Estimates, from a fitted model

# ML-estimated C_33 [GPa]; ML-estimated bulk modulus B [GPa]
Pr0.5Tm0.5: 69, 38.5
Al0.8Ti1.2: 178, 112
KCaCl3: 48.7, 23.7
CsInO2: 94, 64
Sr(HO)2: 35.5, 31.8
Tm2Si0.04Ge1.96O7: 279, 161